Estimated by a model fitted to DFT

surrogate r2SCAN+rVV10 run on Pm-3m RuAl(100) on I41md TaAs(001) finished: W_sep = 5.76 J/m²
surrogate r2SCAN+rVV10 run on antifluorite Rh₂P(100) grown on cubic LaH₂(110) finished: W_sep = 3.18 J/m²
surrogate r2SCAN+rVV10 run on Bi(0001) in contact with C49-structured TiSi₂(111) (remark: this method has passed no lab check, and failed one on pairs that react) finished: W_sep = 0.68 J/m²
surrogate r2SCAN+rVV10 run on tetragonal FePd(001) grown on tetragonal Bi₂O₂Te(101) (remark: this method failed a lab check: work of separation) finished: W_sep = 2.23 J/m²
surrogate r2SCAN+rVV10 run on cubic LaNi₂(111) grown on hexagonal Be(0001) finished: W_sep = 2.65 J/m²
surrogate r2SCAN+rVV10 run on cubic BN(100) grown on rhombohedral Ga₂O₃(01-12) finished: W_sep = 4.35 J/m²
surrogate r2SCAN+rVV10 run on Nb(110) in contact with MoSi₂(001) (remark: this method has passed no lab check, and failed one on pairs that react) finished: W_sep = 4.37 J/m²
surrogate r2SCAN+rVV10 run on orthorhombic V₃B₄(001) grown on bcc V(110) finished: W_sep = 5.56 J/m²
surrogate r2SCAN+rVV10 run on 1T-PtTe₂(0001) grown on tetragonal BiOI(001) (remark: this method failed a lab check: work of separation) finished: W_sep = 0.25 J/m²
surrogate r2SCAN+rVV10 run on tetragonal Pd₄Se(001) grown on B1 NaI(100) (remark: this method failed a lab check: work of separation) finished: W_sep = 0.87 J/m²
surrogate r2SCAN+rVV10 run on P213 ZrOS(110) on F-43m GaN(110) finished: W_sep = 1.33 J/m²
surrogate r2SCAN+rVV10 run on β′-TaRu(110) grown on tetragonal TiAl₃(112) finished: W_sep = 4.17 J/m²